Machine-learning estimates, not calculations

formula; symmetry; system; theory; remark; result
monoclinic ZrO2; P21/c; Ba on Zr's site next to Cl on O's site; ML-predicted HSE06; shallow levels aren't counted; +3/+1 level, VBM-referenced 0.75 eV
4H-SiC; -; Pd at a Si site paired with a H interstitial; ML-estimated HSE06; shallow levels aren't counted; 0/-1 thermodynamic level (from VBM) 1.74 eV
2H-WS2; P63/mmc; H interstitial directly beside an interstitial C atom; ML-estimated HSE06; shallow levels aren't counted; ε(0/-1) − E_V 0.88 eV
bixbyite In2O3; -; interstitial F next to interstitial K; surrogate HSE06; shallow levels aren't counted; ε(+1/0) − E_V 0.58 eV